Within ML-r²SCAN+rVV10 with HSE06 band edges, a Tl(0001) contact to 1L-MoTe2 (remark: this method failed a lab check) is found to have a φBn of 0.4 eV.
a Ni(100) contact to 1L-MoTe2 was studied in ML-r²SCAN+rVV10 with HSE06 band edges (remark: this method failed a lab check), where its φBn equals 0.7 eV.
a Ni(110) contact to 1L-WSe2 was studied in ML-r²SCAN+rVV10 with HSE06 band edges (remark: this method failed a lab check), where its φBn equals 0.8 eV.
a HfTe2 contact to 1L-ZrS2 was studied in ML-r²SCAN+rVV10 with HSE06 band edges (remark: this method failed a lab check), where its φBn equals 0.3 eV.
monolayer MoSe2 on 1T-TaS2 was studied in ML-r²SCAN+rVV10 with HSE06 band edges (remark: this method failed a lab check), where its φBn equals 1.3 eV.
a ZrSiTe contact to 1L-PtSe2 was studied in ML-r²SCAN+rVV10 with HSE06 band edges (remark: this method failed a lab check), where its φBn equals 0.9 eV.
Within ML-r²SCAN+rVV10 with HSE06 band edges, a Ru(0001) contact to 1L-α-In2Se3 (tetrahedral In down) (remark: this method failed a lab check) is found to have a φBn of 0.1 eV.
a NiSi2(111) contact to 1L-antimonene was studied in ML-r²SCAN+rVV10 with HSE06 band edges (remark: this method failed a lab check), where its φBn equals 0.9 eV.
Within ML-r²SCAN+rVV10 with HSE06 band edges, a NiSi2(110) contact to 1L-WS2 (remark: this method failed a lab check) is found to have a φBn of 1.0 eV.
an Au(110) contact to 1L-Bi2Se3 was studied in ML-r²SCAN+rVV10 with HSE06 band edges (remark: this method failed a lab check), where its φBn equals -0.8 eV.
a Re(10-10) contact to 1L-GaS was studied in ML-r²SCAN+rVV10 with HSE06 band edges (remark: this method failed a lab check), where its φBn equals 0.9 eV.
Within ML-r²SCAN+rVV10 with HSE06 band edges, a NbN(100) contact to 1L-WSi2N4 (remark: this method failed a lab check) is found to have a φBn of 0.1 eV.